Formula  Symmetry  Case  Theory  Remark  Result
AlGaN2 (100) (Pmc21) [wurtzite (11-20)] contacted by Li (110) (Im-3m)  -  -  ML-r²SCAN+rVV10 with HSE06 band edges  this method failed a lab check  n-type Schottky barrier height 1.87 eV
amorphous Ge63Pd37 oxide  -  -  ML-r²SCAN+rVV10  a learned potential made the glass  energy of formation -1.52 eV atom⁻¹
Ac2 In1 Te3 Y6  C2/m  (100) facet  ML-r²SCAN+rVV10  -  work function φ 3.11 eV
NaSbO3/BiGaO3 heterojunction, pseudomorphic on BaSn0.25Ti0.75O3(001)  -  -  an ML model of a dielectric-dependent hybrid with spin–orbit coupling  this method failed a lab check  Ec(BiGaO3) - Ec(NaSbO3) 1.77 eV
Ag1 Bi1 Cr2 O11 Pb2  C2  -  ML-r²SCAN  -  valence-band hole effective mass 5.0 m_0
Lu on O-terminated diamond(111)  -  -  ML-r²SCAN  -  interface energy E_int -7.06 J m-2
KInSi (100) (F-43m) contacted by HoRh (110) (Pm-3m)  -  -  ML-r²SCAN+rVV10 with HSE06 band edges  this method failed a lab check; 4f levels left out  n-type Schottky barrier height 0.11 eV
largely disordered Y3Ti deposited on a-Al2O3, interfacial oxygen 7 nm⁻²  -  -  ML-r²SCAN  a learned potential made the glass; this method failed a lab check  gate electrode EWF 3.09 eV
O24 Ra7 Ta8  P-3m1  -  ML-r²SCAN  -  shear elastic modulus 100 GPa
Ac2ONBr  I-4m2  (112) surface  ML-r²SCAN+rVV10  -  ionisation energy 3.20 eV
Ca1 Ni4 Sn2 Y1  P-6m2  -  ML-r²SCAN  -  electrical resistivity at 300 K 15.5 μΩ-cm
ordered Ta0.5Nb0.5W2  C222  -  ML-r²SCAN  -  plasma frequency 6.63 eV
Al3 As2  P-3m1  (11-20) facet  ML-r²SCAN  -  energy of adsorption of CO (r²SCAN meta-GGA) -0.81 eV
Cs3 Hf2 O6 Tl1  R-3  -  ML-r²SCAN  -  valence-band hole effective mass 1.69 m_0
CuAl on Si(001), with segregated Ga  -  -  ML-r²SCAN with HSE06 band edges  this method failed a lab check  n-type Schottky barrier height 0.52 eV
sodium cobalt oxide  P63mc  -  ML-r²SCAN+U  -  electron band mass 1.45 m_0
ScNbO4 (010) (P2/c)/CaAl4O7 (100) (C2/c) heterojunction  -  -  ML-r²SCAN+rVV10 with HSE06 band edges  -  Ev(ScNbO4) - Ev(CaAl4O7) -0.33 eV
As1 In2 Rb1 Se2  I-4m2  -  ML-HSE06 with spin–orbit coupling  -  electron band mass 0.149 m_0
Ac4Be3O9  R32  -  ML-r²SCAN  -  estimated energy gap 4.35 eV
amorphous Ge29As13Se49S9  -  -  ML-r²SCAN  a learned potential made the glass  DC dielectric constant 10.2
F1 O5 Rb1 Ta1 V1  Cc  (22-3) facet, from the bulk band edges  ML-HSE  -  ionisation energy 8.94 eV
YMo2Ge2C  P4/mmm  (102) surface  ML-r²SCAN  -  work function φ 4.13 eV
Hf2 Ir2 P1 Pd1  Fm-3m  -  ML-r²SCAN  -  shear elastic modulus 58 GPa
Gd2Ga2In  P4/mbm  (201) surface  an ML model of the study of adsorption in HSE06+D4 (starting from r²SCAN's structures)  -  energy change on sulfur adsorption using the HSE06 hybrid functional with Grimme's D4 dispersion -2.65 eV